orthorhombic intermetallic IrPt3Al2 (112) surface in Pmma
functional: ML-RPBE
adsorption energy of N by RPBE: -0.09 eV

Ba4Ti3Ga16 in P4/mmm, (001) surface
functional: ML-RPBE
adsorption energy of O by RPBE: -0.88 eV

trigonal intermetallic Fe7GaAl4 (0001) surface in P-3m1
functional: ML-RPBE
adsorption energy of H by RPBE: -0.31 eV

tetragonal CeNI (001) surface in P4/nmm
functional: an ML model of the study of adsorption in HSE06+D4 (starting from r2SCAN's structures)
adsorption energy of S by HSE06+D4: 1.46 eV

triclinic Ti14Mn21Cr2Si8 (titanium manganese chromium silicide) in P1, (110) facet
functional: ML-RPBE
adsorption energy of N by RPBE: -2.26 eV

monoclinic intermetallic Ta5Nb2W5 (201) surface in C2/m
functional: an ML model of the study of adsorption in HSE06 (starting from r2SCAN's structures)
adsorption energy of H by HSE06: -1.15 eV

orthorhombic Ti3Rh2Si3 (titanium rhodium silicide) in Amm2, (100) facet
functional: an ML model of the study of adsorption in HSE06+D4 (starting from r2SCAN's structures)
adsorption energy of N by HSE06+D4: -2.15 eV

tetragonal intermetallic Mg14GaPb (102) surface in P4/mmm
functional: ML-RPBE
adsorption energy of OH by RPBE: -1.53 eV

hexagonal Hf6Zr9Ta5P20 (hafnium zirconium tantalum phosphide) in P-62c, (0001) facet
functional: ML-RPBE
adsorption energy of N by RPBE: -1.12 eV

CrPd6Au2 in P42/mnm, (103) surface
functional: ML-DFT (r2SCAN)
adsorption energy of NH3 by r2SCAN: -1.15 eV

cubic intermetallic HfNi3 (211) surface in Pm-3m
functional: ML-BEEF-vdW, on RPBE's structures
adsorption energy of H by BEEF-vdW: -0.73 eV

trigonal intermetallic FeMg3In4 (10-13) surface in P-3m1
functional: ML-RPBE
adsorption energy of CO by RPBE: -1.12 eV